These calculated values have been blurred a little, so none is exact.

With the approximate r2SCAN meta-GGA functional, the energy barrier for migration within the (0 0 1) plane for migration of the Fe interstitial in hexagonal lanthanum sesquioxide (+3 charge state, unpaired electrons: 5) (remark: The lowest form's or the saddle's largest moves, in the smaller cell and then in HSE06, add up to over 0.8 Å, so HSE06's value is less sure) works out to about 0.92 eV.
System: a defect pair of Sc at the Hf position and Ta at the Hf position in monoclinic hafnium zirconate (HfZrO4) (No. 7, ordered alloy structure); functional: approximate HSE06 hybrid DFT; E_bind for neutral defects (isolated defects minus complex): 4.54 eV.
The short answer is that the approximate r2SCAN meta-GGA 3D migration energy E_m (upper bound) for Sc migration by the vacancy mechanism in TiO2 (I41/amd, anatase, on Ti's site, paired with a vacancy of Ti, charge -5) (remark: The guest and the vacancy have formal charges of one sign, so they may repel, and be kept together only by the definition) is 2.13 eV.
As for a defect pair of Ca at the Zr position and Ge at the Zr position in monoclinic zirconium(IV) oxide, the E_bind for n-type limit, E_F = E_c (isolated defects minus complex) with approximate HSE06 hybrid DFT comes out at about -0.19 eV.
For a system consisting of a defect pair of Ga at the Si position and the C vacancy in 4H-carborundum, the approximate HSE06 hybrid DFT E_bind for n-type limit, E_F = E_c (isolated defects minus complex) is -0.06 eV.
With approximate HSE06 hybrid DFT, the partition energy in Al0.25Ga0.75As relative to GaAs for a substitutional Fe impurity (Al or Ga site) at the Al0.25Ga0.75As/GaAs(001) interface (1.56×10¹⁴ cm⁻²) is -0.06 eV.
For LaOBr/SiH bilayer, approximate r2SCAN+rVV10 with HSE06 band edges gives the conduction band discontinuity ΔE_c (positive if higher in LaOBr) as about 0.22 eV.
Note that the approximate r2SCAN meta-GGA metastable (+/0) charge transition level above the VBM for a defect pair of Ca at the Ga position and N at the O position in beta-gallium sesquioxide (No. 12) (remark: Ca_Ga–N_O(+1) has rearranged away from the named sites; the host may rearrange around Ca_Ga–N_O(+1)) is 1.33 eV.
For a defect pair of F at the O position and La at the Hf position in tetragonal hafnium(IV) silicate (HfSiO4) (No. 141), the (+/0) charge transition level above the VBM at the approximate PBE0 level of theory is about 0.8 eV.
With approximate r2SCAN (Ansatz, on a learned potential's structure, mesh ang: 32), the segregation energy per point defect for a Σ3(111) grain boundary in Cu with its tight atom taken out, in a 3-fold cell is about -0.2 eV.
The entry for a defect pair of Ga at the Sn position and N at the O position in rutile tin(IV) oxide (No. 136) (remark: Ga_Sn–N_O(+3) has rearranged away from the named sites) records the approximate HSE06 hybrid DFT metastable (3+/2+) charge transition level below the CBM as 1.28 eV.
The entry for a defect pair of C at the S position and O at the S position in 2H-tungsten(IV) sulfide (No. 194) (remark: C_S–O_S(-1) has its parts in two layers) records the approximate r2SCAN meta-GGA (-/2-) charge transition level above the VBM as about 1.27 eV.
System: GaAs1−xPx (x = 0.25)/AlxGa1−xAs (x = 0.0625), strained to GaAs0.8125Sb0.1875 (001); functional: approximate HSE06 with spin–orbit coupling; conduction band discontinuity ΔE_c (positive if higher in Al0.0625Ga0.9375As): 0.15 eV.
The approximate r2SCAN (VASP, relaxed) data give the ΔE_seg (bulk reference) for Sb for Si in plane 1 (site 5, with 1 Ti and 4 Si as neighbours) at a contact of amorphous Ti0.50Si0.50 on Si, wide sample 6 as -0.4 eV.
